Machine-learning estimates, not calculations

Lu migration by the vacancy mechanism in GaAs (F-43m) (zinc-blende, on Ga's site, paired with a vacancy of Ga, charge -3) was studied in estimated r2SCAN, where its migration barrier equals 2.22 eV. Mo diffusing interstitially in tetragonal SnO (tin monoxide) (P4/nmm, tetragonal) (tetragonal, q=+4) was studied in ML-predicted HSE06, where its migration barrier equals 1.29 eV. Within ML-r2SCAN, C diffusing interstitially in trigonal GeO₂ (germanium dioxide) (P3₁21, trigonal) (α-quartz, q=0) is found to have a migration barrier of 2.38 eV. Nb diffusing interstitially in hexagonal BeO (beryllium oxide) (P6₃mc, hexagonal) (wurtzite, q=+2) was studied in ML-r2SCAN, where its migration barrier equals 1.71 eV. Ge diffusing interstitially in tetragonal TiO₂ (titanium dioxide) (I4₁/amd, tetragonal) (anatase, q=+2) was studied in surrogate r2SCAN, where its migration barrier equals 1.1 eV. Within ML-predicted HSE06, Va_C-mediated As_C diffusion in cubic C (carbon) (Fd-3m, cubic) (diamond-cubic, q=0) is found to have a migration barrier of 8.54 eV. Within ML-estimated HSE06, B diffusing interstitially in orthorhombic YF₃ (yttrium fluoride) (Pnma, orthorhombic) (orthorhombic, q=+3) is found to have a migration barrier of 1.27 eV. Within surrogate r2SCAN, Re diffusing interstitially in cubic Ge (germanium) (Fd-3m, cubic) (diamond-cubic, q=+2) is found to have a migration barrier of 0.99 eV. Va_Ga-mediated Mo_Ga diffusion in cubic GaSb (gallium antimonide) (F-43m, cubic) (zinc-blende, q=-2) was studied in ML-r2SCAN, where its migration barrier equals 1.86 eV. Sb migration by the interstitial mechanism in In2O3 (Ia-3) (bixbyite, charge +1) was studied in ML-estimated HSE06, where its migration barrier equals 1.04 eV. Within estimated r2SCAN, Ni diffusing interstitially in monoclinic ZrO₂ (zirconia) (P2₁/c, monoclinic) (monoclinic, q=+1) is found to have a migration barrier of 2.51 eV. Te diffusing interstitially in cubic Sc₂O₃ (scandium oxide) (Ia-3, cubic) (bixbyite, q=0) was studied in ML-r2SCAN, where its migration barrier equals 1.16 eV.